Estimated by a model fitted to DFT

According to ML-estimated HSE06, Ag at a substitutional site adjacent to vanadium at a substitutional site in diamond cubic Si (Fd-3m) (remark: shallow levels aren't counted) has a (0/-1) thermodynamic transition level above the valence band edge of 0.71 eV.

According to ML-predicted HSE06, Mn on Si's site next to interstitial N in Si2N2O (Cmc21) (remark: shallow levels aren't counted) has a (+2/+1) thermodynamic transition level above the valence band edge of 0.14 eV.

According to ML-estimated HSE06, Na on Hf's site next to Te on O's site in HfZrO4 (Pc) (an ordered alloy) (remark: shallow levels aren't counted) has a (+3/+1) thermodynamic transition level above the valence band edge of 1.53 eV.

At the ML-predicted HSE06 level, the Y_Ca–N_i center in fluorite CaF2 (remark: shallow levels aren't counted) shows a (+2/+1) thermodynamic transition level above the valence band edge of 3.1 eV.

According to ML-predicted HSE06, C on O's site next to interstitial Na in monoclinic ZrO2 (P21/c) (remark: shallow levels aren't counted) has a (+4/-1) thermodynamic transition level above the valence band edge of 2.73 eV.

According to estimated HSE06, the As_O–H_i center in rutile SnO2 (remark: shallow levels aren't counted) has a (+4/+2) thermodynamic transition level above the valence band edge of 1.01 eV.

According to ML-HSE06, the Mg_Al–C_i center in α-Al2O3 (remark: shallow levels aren't counted) has a (+1/0) thermodynamic transition level above the valence band edge of 2.93 eV.

At the surrogate HSE06 level, Br on O's site next to Si on Ti's site in anatase TiO2 (I41/amd) (remark: shallow levels aren't counted) shows a (+4/+3) thermodynamic transition level above the valence band edge of 0.46 eV.

At the estimated HSE06 level, the Cu_i–Ni_i center in wurtzite GaN (P63mc) (remark: shallow levels aren't counted) shows a (+2/+1) thermodynamic transition level above the valence band edge of 1.28 eV.

At the ML-HSE06 level, the Ca_Zn–V_Zn center in wurtzite ZnO (remark: shallow levels aren't counted) shows a (+1/0) thermodynamic transition level above the valence band edge of 0.49 eV.

At the ML-HSE06 level, the Be_Si–F_O center in α-quartz SiO2 (P3221) (remark: shallow levels aren't counted) shows a (0/-1) thermodynamic transition level above the valence band edge of 1.52 eV.

At the estimated HSE06 level, Be on Hf's site next to In on Hf's site in HfO2 (Pca21) (remark: shallow levels aren't counted) shows a (0/-1) thermodynamic transition level above the valence band edge of 1.08 eV.

At the estimated HSE06 level, the As_La–Ge_La center in A-La2O3 (remark: shallow levels aren't counted) shows a (+1/-1) thermodynamic transition level above the valence band edge of 3.34 eV.

At the surrogate HSE06 level, the Nb_Ga–Li_i center in monoclinic Ga2O3 (remark: shallow levels aren't counted) shows a (+3/+2) thermodynamic transition level above the valence band edge of 2.46 eV.

At the estimated HSE06 level, the Ag_Zn–V_Zn center in InGaZnO4 (P2/m) (ordered alloy structure) (remark: shallow levels aren't counted) shows a (+1/0) thermodynamic transition level above the valence band edge of 1.06 eV.

According to surrogate HSE06, Ga on In's site next to Lu on In's site in bixbyite In2O3 (Ia-3) (remark: shallow levels aren't counted) has a (+1/0) thermodynamic transition level above the valence band edge of 0.35 eV.

At the ML-estimated HSE06 level, the C_O–K_i center in zircon-type ZrSiO4 (remark: shallow levels aren't counted) shows a (+3/+2) thermodynamic transition level above the valence band edge of 2.48 eV.

According to ML-estimated HSE06, the Al_Si–Ge_Si center in 3C-SiC (F-43m) (remark: shallow levels aren't counted) has a (0/-1) thermodynamic transition level above the valence band edge of 0.26 eV.

According to ML-estimated HSE06, the Br_N–Co_i center in w-AlN (remark: shallow levels aren't counted) has a (0/-1) thermodynamic transition level above the valence band edge of 5.11 eV.

At the ML-HSE06 level, the K_Sn–Si_O center in tetragonal SnO (remark: shallow levels aren't counted) shows a (+4/+3) thermodynamic transition level above the valence band edge of 0.43 eV.

According to ML-HSE06, C on Se's site next to interstitial Be in zinc-blende ZnSe (F-43m) (remark: shallow levels aren't counted) has a (+1/0) thermodynamic transition level above the valence band edge of 0.18 eV.

According to ML-predicted HSE06, interstitial vanadium (V, which isn't a vacancy) next to interstitial vanadium (V, which isn't a vacancy) in zinc-blende GaP (F-43m) (remark: shallow levels aren't counted) has a (+2/+1) thermodynamic transition level above the valence band edge of 1.13 eV.

According to surrogate HSE06, the As_N–B_N center in h-BN (remark: shallow levels aren't counted) has a (+2/+1) thermodynamic transition level above the valence band edge of 0.52 eV.

At the ML-HSE06 level, the C_i–Na_i center in cubic diamond (C) (remark: shallow levels aren't counted) shows a (+1/0) thermodynamic transition level above the valence band edge of 2.4 eV.